Machine-learning estimates, not calculations

When Pnma Ru2Si(001) on Pnma LaGaO3(001) is calculated with ML-estimated r²SCAN+rVV10 (remark: this method failed a lab check: work of separation), the work of separation is 2.2 J/m².
When the orthorhombic silver sulfate (011)/tetragonal copper indium diselenide (110) interface is calculated with ML-estimated r²SCAN+rVV10, the work of separation is 0.84 J/m².